Surrogate-model predictions

According to estimated r²SCAN+rVV10, Cu3Au-type NbIr3(110)/cubic ErNiSb(110) (remark: this method failed a lab check: work of separation) has an interface separation energy of 3.64 J/m^2.
At the estimated r²SCAN+rVV10 level, P63/mmc Mg(0001) on I4/mmm MoSi2(101) shows an interface separation energy of 2.22 J/m^2.
At the estimated r²SCAN+rVV10 level, rhombohedral RbDyO2(10-14)/cubic BaF2(110) shows an interface separation energy of 0.61 J/m^2.
According to estimated r²SCAN+rVV10, face-centered cubic Pt(100)/CaF2-type NiSi2(111) has an interface separation energy of 4.45 J/m^2.
At the estimated r²SCAN+rVV10 level, hexagonal MoP(10-10)/face-centered cubic Pb(100) shows an interface separation energy of 1.28 J/m^2.
According to estimated r²SCAN+rVV10, P42/mnm CrO2(100) on P63/mmc BaAgP(10-10) (remark: this method failed a lab check: work of separation) has an interface separation energy of 1.36 J/m^2.
At the estimated r²SCAN+rVV10 level, F-43m BP(110) on P-3m1 Mg3Sb2(01-11) shows an interface separation energy of 0.94 J/m^2.
At the estimated r²SCAN+rVV10 level, orthorhombic SiSe2(100)/rhombohedral Ba3As2O8(0001) shows an interface separation energy of 0.18 J/m^2.